Estimates, from a fitted model

At room temperature the ML-estimated band gap of Nb(NH3)3F5 is approximately 5.23 eV.
At room temperature the ML-estimated band gap of Na3SmCl6 is approximately 5.81 eV.
At room temperature the ML-estimated band gap of Rb1.6K0.4Se is approximately 2.04 eV.
At room temperature the ML-estimated volume modulus of Mg0.99Mn0.01H2O2 is approximately 39 GPa.
At room temperature the ML-estimated volume modulus of Cs0.9K0.1OH is approximately 19 GPa.
At room temperature the ML-estimated lattice constant a of NaFe0.99Co0.01N (#129) is approximately 3.063 Angstrom.
At room temperature the ML-estimated elastic modulus E of Mn6SiPb6 (space group P6/mmm) is approximately 87 GPa.
At room temperature the ML-estimated electron effective mass of Na2Tl2TeS is approximately 0.289 m₀.